Q: What does ML-r2SCAN+rVV10 give for the CaWO4(001)–Fe(110) interface (remark: this method failed a lab check)?
A: The work of separation is 1.12 J/m².

Q: What does ML-r2SCAN+rVV10 give for the CaCO3(10−14)–Na(110) interface (remark: this method failed a lab check)?
A: The work of separation is 0.33 J/m².

Task: estimate the ML-r2SCAN+rVV10 result for the MoSi2(101)–Nb(110) interface (remark: this method failed a lab check).
Answer: work of separation 4.39 J/m²

Q: What does ML-r2SCAN+rVV10 give for the Li2O(111)–CuAu(101) interface (remark: this method failed a lab check)?
A: The work of separation is 0.65 J/m².

Task: estimate the ML-r2SCAN+rVV10 result for the Li2SiO3(100)–Os(0001) interface (remark: this method failed a lab check).
Answer: work of separation 0.57 J/m²

Task: estimate the ML-r2SCAN+rVV10 result for Pd(001) on HfO2(−111) (baddeleyite structure) (remark: this method failed a lab check).
Answer: work of separation 1.37 J/m²

Q: What does ML-r2SCAN+rVV10 give for CuZn(110) on NbB(010) (CrB structure) (remark: this method failed a lab check)?
A: The work of separation is 3.64 J/m².

Q: What does ML-r2SCAN+rVV10 give for the NbSi2(11−21)–Ru(0001) interface (remark: this method failed a lab check)?
A: The work of separation is 4.78 J/m².

Q: What does ML-r2SCAN+rVV10 give for the HfC(110)–Cd(0001) interface (remark: this method failed a lab check)?
A: The work of separation is 2.47 J/m².

Task: estimate the ML-r2SCAN+rVV10 result for the Sr-ended SrHfO3(010)–CoAl(110) interface (remark: this method failed a lab check).
Answer: work of separation 1.01 J/m²

Q: What does ML-r2SCAN+rVV10 give for the BiOCl(001)–Re(0001) interface (remark: this method failed a lab check)?
A: The work of separation is 0.56 J/m².

Q: What does ML-r2SCAN+rVV10 give for the Mo5Si3(101)–La(111) interface (remark: this method failed a lab check)?
A: The work of separation is 3.19 J/m².

Q: What does ML-r2SCAN+rVV10 give for Au(111) on Si-ended Mo3Si(110) (A15 structure) (remark: this method failed a lab check)?
A: The work of separation is 2.57 J/m².

Q: What does ML-r2SCAN+rVV10 give for the CaMoO4(112)–Cr(110) interface (remark: this method failed a lab check)?
A: The work of separation is 1.65 J/m².

Q: What does ML-r2SCAN+rVV10 give for the Y2Si2O7(110)–Au(001) interface (remark: this method failed a lab check)?
A: The work of separation is 0.77 J/m².

Task: estimate the ML-r2SCAN+rVV10 result for the PdSi(011)–W(110) interface (remark: this method failed a lab check).
Answer: work of separation 3.88 J/m²

Q: What does ML-r2SCAN+rVV10 give for the LaScO3(100)–Cr(110) interface (remark: this method failed a lab check)?
A: The work of separation is 2.07 J/m².

Q: What does ML-r2SCAN+rVV10 give for the Mo-ended Mo3Si(110)–Al3Sc(111) interface (remark: this method failed a lab check)?
A: The work of separation is 3.81 J/m².

Q: What does ML-r2SCAN+rVV10 give for the MoSi-ended Mo3Si(001)–Al(111) interface (remark: this method failed a lab check)?
A: The work of separation is 3.25 J/m².

Q: What does ML-r2SCAN+rVV10 give for the Pd2Si(10−11)–Pd(001) interface (remark: this method failed a lab check)?
A: The work of separation is 3.34 J/m².

Task: estimate the ML-r2SCAN+rVV10 result for the Y-ended YB2(11−21)–Pd(111) interface (remark: this method failed a lab check).
Answer: work of separation 3.70 J/m²

Q: What does ML-r2SCAN+rVV10 give for Tl(0001) on Ti-ended Ti2SnC(0001) (211 MAX structure) (remark: this method failed a lab check)?
A: The work of separation is 2.46 J/m².

Task: estimate the ML-r2SCAN+rVV10 result for Hf(0001) on BaO(001) (rock salt structure) (remark: this method failed a lab check).
Answer: work of separation 1.40 J/m²

Task: estimate the ML-r2SCAN+rVV10 result for the baddeleyite-structured ZrO2(−111)–Na(110) interface (remark: this method failed a lab check).
Answer: work of separation 0.67 J/m²